{"formula": "Zn(0001)/Li2O(110) interface", "xc": "ML-r2SCAN+rVV10 with HSE06 band edges", "barrier height ΦBn [eV]": 3.31}
{"formula": "single-layer α-In2Se3 (octahedral In down) on a Cu(110) electrode", "xc": "ML-r2SCAN+rVV10 with HSE06 band edges", "remark": "this method failed a lab check", "barrier height ΦBn [eV]": -0.49}